crystal; theory; remark; barrier height for holes going from β-Al0.25In0.25Ga1.5O3 to β-AlGaO3 [eV]
β-Al0.25In0.25Ga1.5O3/β-AlGaO3, pseudomorphic on β-Ga2O3(001); an ML model of a dielectric-dependent hybrid+SOC; this method failed a lab check; 0.12